Properties predicted by machine learning for materials that may not exist

Calculations on monoclinic RbNbOBr<sub>4</sub> [C2, monoclinic] with ML-DD-r²SCANH with spin-orbit coupling yield an estimated band-gap energy of 3.6 eV.

With ML-r2SCAN, we obtain for one titanium and one nickel atom with their lattice sites swapped in tetragonal TiNi<sub>2</sub> [I4/mmm, tetragonal] (charge: 0) a formation energy of a pair of neighbouring anti-site defects of 1.7 eV.

Calculations on the (010) facet of orthorhombic Cs<sub>2</sub>Au<sub>3</sub>Sb<sub>3</sub> [Pbcn, orthorhombic] with ML-r²SCAN+rVV10 yield an E<sub>vac</sub> − E<sub>VBM</sub> of 3.3 eV.

Calculations on a dilute Cu impurity in cubic Ta [Im-3m, cubic] with ML-r2SCAN yield a dissolution energy from the elemental solute of 0.7 eV.

Calculations on monoclinic CdSb<sub>2</sub> [P2<sub>1</sub>/c, monoclinic] with ML-r²SCAN+rVV10 yield an effective mass of electrons of 0.11 m_e.

With ML-r²SCAN+rVV10, we obtain for triclinic Ba<sub>2</sub>AsP<sub>3</sub>F<sub>24</sub> [P-1, triclinic] (remark: without LO-TO splitting) a top zone-centre optical mode of 960 cm-1.

Calculations on the (02-21) facet of rhombohedral Tl<sub>2</sub>H<sub>3</sub>Pd<sub>9</sub>Pb [R-3, rhombohedral] with ML-r2SCAN yield an E<sub>surf</sub> of 1.0 J m-2.

With ML-r²SCAN+rVV10, we obtain for amorphous Si53Ti47 oxide (remark: a learned potential made the glass) a Young's modulus (Y) of 71 GPa.